Q: What does ML-r2SCAN meta-GGA give for orthorhombic MgLu$_2$O$_4$ (space group Cmcm)?
A: The total integrated IR intensity is 5197 km/mol.

Q: What does ML-r2SCAN meta-GGA give for orthorhombic SrCaH$_4$ (space group Cmc2$_1$)?
A: The total integrated IR intensity is 12456 km/mol.